Approximate values from a learned model for materials that may not exist:

With ML-DFT (r2SCAN), we obtain for GaAl7N8 (Cm) a static dielectric constant of 8.4.